Task: estimate the ML-r²SCAN result for the (11$\bar{2}$0) facet of RaGa$_{2}$O$_{4}$ in P6$_{3}$, No. 173.
Answer: valence band maximum below the vacuum level 5.23 eV

Task: estimate the ML-r²SCAN result for the (1 1 1) facet of SrCoO$_{2}$ in Cmcm, No. 63.
Answer: valence band maximum below the vacuum level 3.11 eV

Q: What does ML-r²SCAN give for the (10$\bar{1}$0) facet of Ga$_{2}$WN$_{4}$ in R$\bar{3}$, No. 148?
A: The valence band maximum below the vacuum level is 5.69 eV.

Q: What does ML-r²SCAN+rVV10 give for the (1 0 0) facet of Cu$_{2}$CdGeSe$_{2}$S$_{2}$ in C2, No. 5?
A: The valence band maximum below the vacuum level is 5.04 eV.

Q: What does ML-r²SCAN give for the (10$\bar{1}$0) facet of Sr$_{7}$ZnGa$_{12}$O$_{24}$Se$_{2}$ in R3m, No. 160?
A: The valence band maximum below the vacuum level is 4.81 eV.

Q: What does ML-r²SCAN+rVV10 give for the (100) surface of V2TeRuPtS7 in Cmc21?
A: The valence band maximum below the vacuum level is 5.39 eV.

Task: estimate the ML-r²SCAN result for the (11$\bar{2}$0) facet of BaZn$_{3}$O$_{4}$ in R$\bar{3}$c, No. 167.
Answer: valence band maximum below the vacuum level 4.91 eV

Task: estimate the ML-r²SCAN+rVV10 result for the (0 1 0) facet of lead(II) selenide (PbSe) in Cmcm, No. 63.
Answer: valence band maximum below the vacuum level 4.48 eV